Q: What does ML-r2SCAN+U and HSE06 give for Ti2GeO2(AsO4)2 (P-62c, No. 190)?
A: The electronic permittivity is 3.63.

Task: estimate the ML-HSE06 result for Rb2Se2O7 (C2/c, No. 15).
Answer: electronic permittivity 2.36

Q: What does ML-HSE06 give for Rb3(B12H12)I (R-3m)?
A: The electronic permittivity is 2.86.

Q: What does ML-r²SCAN give for Rb4Ca4(AsO3)3(BO3) (R3, No. 146)?
A: The electronic permittivity by r2SCAN is 2.81.

Q: What does ML-HSE06 give for LiV3O8 (P2_1/m, No. 11)?
A: The electronic permittivity is 4.61.

Task: estimate the ML-HSE06 result for Ca2Fe2O5 (Fmmm, No. 69).
Answer: electronic permittivity 4.29

Task: estimate the ML-r²SCAN result for LiB2O2N (I-4m2).
Answer: electronic permittivity 3.38

Q: What does ML-HSE06 give for LiNi(SeO4)F (P-1, No. 2)?
A: The electronic permittivity is 2.81.

Task: estimate the ML-PBEsol+U result for Sc2IrO6 (P4_2/mnm, No. 136).
Answer: electronic permittivity 10.1

Q: What does ML-r²SCAN give for Al12In4Bi2S27 (Fddd, No. 70)?
A: The electronic permittivity is 6.09.

Task: estimate the ML-HSE06 result for MgHgTe2 (Pna2_1, No. 33).
Answer: electronic permittivity 7.01

Q: What does ML-r²SCAN give for SrZn4I10 (P1, No. 1)?
A: The electronic permittivity by r2SCAN is 3.84.

Q: What does ML-HSE06 give for Li2Ni(SO4)2 (P2_1/c, No. 14)?
A: The electronic permittivity is 2.52.

Q: What does ML-r²SCAN give for Li10Au3Zn4TiAl2As10 (C222, No. 21)?
A: The electronic permittivity by r2SCAN is 13.4.

Q: What does ML-HSEsol give for AgAlTe2 (I-42d)?
A: The electronic permittivity is 7.28.

Task: estimate the ML-r²SCAN result for Gd2Mo3O12 (P2_13, No. 198).
Answer: electronic permittivity by r2SCAN 2.89

Task: estimate the ML-r²SCAN result for BeF2 (C2/c, No. 15).
Answer: electronic permittivity by r2SCAN 1.86

Task: estimate the ML-HSE06 result for La4Ge3S12 (R3c, No. 161).
Answer: electronic permittivity 6.29

Q: What does ML-HSEsol give for Na5SnAs3 (P21/c)?
A: The electronic permittivity is 7.63.

Task: estimate the ML-HSE06 result for Cs2PaUO6 (Fm-3m, No. 225).
Answer: electronic permittivity 4.21

Task: estimate the ML-HSE06 result for Si3O4N2H2 (C2/c, No. 15).
Answer: electronic permittivity 2.45

Q: What does ML-HSE06 give for PbZn7Al16O32 (P-43m, No. 215)?
A: The electronic permittivity is 3.30.

Q: What does ML-r2SCAN and r2SCAN+rVV10 give for ZrMo6S8 (P1)?
A: The electronic permittivity is 15.7.

Q: What does ML-r2SCAN+U and HSE06 give for Mg2MnSbO6 (P1, No. 1)?
A: The electronic permittivity is 3.98.